Predictions of a model fitted to DFT (not first-principles results)

| Formula | Space group | Case | Theory | Remark | Result |
|---|---|---|---|---|---|
| tetragonal Pd2Sn3CuYLa | I4mm | neutral vacancy on the La sublattice (V_La), La-rich conditions | ML-r2SCAN | - | formation energy E_f 3.92 eV |
| glassy Nb0.57La0.34Ti0.09O2.11 | - | - | ML-r²SCAN+rVV10 | a learned potential made the glass | formation energy per atom -3.25 eV per atom |